* tetragonal La1 O6 Te1 V1 (#113): ML-r²SCAN electronic permittivity by r2SCAN 4.4
* ScMoO4 (C2/c): ML-HSE06 electronic permittivity 5.3
* Si3Sn2Ge3O16 (C2/c): ML-r²SCAN electronic permittivity by r2SCAN 3.1
* tetragonal K2 O11 W1 Y2 Zn2 (#139): ML-r²SCAN electronic permittivity by r2SCAN 4.4
* triclinic Ga2 H4 Mn1 Rb3 S10 (#2): ML-r²SCAN electronic permittivity by r2SCAN 4.5
* triclinic La4 Mg5 O24 Te3 (#1): ML-r2SCANh electronic permittivity 3.5
* monoclinic Br1 Dy1 Mo1 O4 (#5): ML-r2SCANh electronic permittivity 3.7
* Tl3SbTe3 (P213): ML-r²SCAN electronic permittivity by r2SCAN 16